formula	theory	remark	ρ [g/cm3]
a-Si0.5Al0.5OxNy (N/(N+O) = 0.25)	ML-r2SCAN+rVV10	a learned potential made the glass	2.86
amorphous Hf45Al32Ge23 oxide	ML-r2SCAN+rVV10	a learned potential made the glass	6.57
Al48Ca22Fe24Ta6 metallic glass	ML-r²SCAN	a learned potential made the glass	3.73
Fe77La7P16 metallic glass	ML-r²SCAN	a learned potential made the glass	6.97
amorphous Zr78Si12Hf10 oxide	ML-r2SCAN+rVV10	a learned potential made the glass	5.55
amorphous In40Sn39Si11Te10 oxide	ML-r2SCAN+rVV10	a learned potential made the glass	6.13
amorphous In78Ge22 oxide	ML-r2SCAN+rVV10	a learned potential made the glass	6.39
Ni18P23Zr59 metallic glass	ML-r²SCAN	a learned potential made the glass	6.49
a-Ge28S58Te14	ML-r2SCAN+rVV10	a learned potential made the glass	3.18
a-Ta0.47Al0.42Ge0.11O2.025	ML-r2SCAN+rVV10	a learned potential made the glass	5.84
a-Y0.51Si0.28Al0.21O1.64	ML-r2SCAN+rVV10	a learned potential made the glass	4.10
Ga75Ge11Zr14 metallic glass	ML-r2SCAN+rVV10	a learned potential made the glass	6.28
amorphous Ge18Sb6Se63Te13	ML-r2SCAN+rVV10	a learned potential made the glass	4.56
amorphous B55Al41Si4 oxide	ML-r2SCAN+rVV10	a learned potential made the glass	2.36
a-As12Sb12Se34Te42	ML-r2SCAN+rVV10	a learned potential made the glass	5.29
a-Nb0.6Al0.4O2.1	ML-r2SCAN+rVV10	a learned potential made the glass	4.04
amorphous Mo60Na25P15 oxide	ML-r2SCAN+rVV10	a learned potential made the glass	4.06
a-Hf0.67Zr0.23Al0.1O1.95	ML-r2SCAN+rVV10	a learned potential made the glass	8.10
a-S41Si5Ti54	ML-r2SCAN+rVV10	a learned potential made the glass	4.12
amorphous Co58C35Si7	ML-r²SCAN	a learned potential made the glass	7.32
a-Al32As24Te44	ML-r2SCAN+rVV10	a learned potential made the glass	4.72
a-Sb34Se20Si20Te26	ML-r2SCAN+rVV10	a learned potential made the glass	4.88
a-Si0.73Hf0.27O2	ML-r2SCAN+rVV10	a learned potential made the glass	3.84
a-As35Si23Te42	ML-r2SCAN+rVV10	a learned potential made the glass	4.59
a-Zr0.35Hf0.34Y0.31OxNy (N/(N+O) = 0.09)	ML-r2SCAN+rVV10	a learned potential made the glass	6.79
a-Y0.6Si0.19Sr0.14Zr0.07O1.56	ML-r2SCAN+rVV10	a learned potential made the glass	4.65
a-Si0.74Y0.21Sr0.05O1.845	ML-r2SCAN+rVV10	a learned potential made the glass	3.04
a-B44Fe40La12Si4	ML-r²SCAN	a learned potential made the glass	6.25
a-Sn0.67Ge0.24Ga0.09O1.955	ML-r2SCAN+rVV10	a learned potential made the glass	5.97
amorphous In46Ge33Ag21 oxide	ML-r2SCAN+rVV10	a learned potential made the glass	6.22
amorphous Fe71B14Si15	ML-r²SCAN	a learned potential made the glass	6.92
a-Ba0.4Zr0.36Hf0.24OxNy (N/(N+O) = 0.47)	ML-r2SCAN+rVV10	a learned potential made the glass	6.16